Values estimated by a neural network for materials that may not exist:

When PtZn7La9N7O11 (Amm2) is calculated with ML-HSE06, the high-frequency dielectric constant is 5.59. We ran ML-r²SCAN on ThZn2Cs2TeS4 (Cmcm) and found that its ε∞ (r2SCAN) is 4.77. We ran ML-HSE06 on SrZrSe3 (Pnma) and found that its high-frequency dielectric constant is 8.3. We ran ML-HSE06, on the structure from r2SCAN+rVV10 on AgAl2Sr2Sb3Se3 (R3m) and found that its HSE06 electronic dielectric constant is 8.3. When CdRb2OF2 (Immm) is calculated with ML-HSE06, the high-frequency dielectric constant is 2.55. We ran ML-HSE06, on the structure from r2SCAN on In2V2GdLa3O14 (Imma) and found that its high-frequency dielectric constant is 4.81. When LaCr(BO3)2 (R-3) is calculated with ML-HSE06, on the structure from r2SCAN+U, the high-frequency dielectric constant is 3.58. When FeCuF6 (R-3) is calculated with ML-PBEsol+U, the high-frequency dielectric constant is 4.60.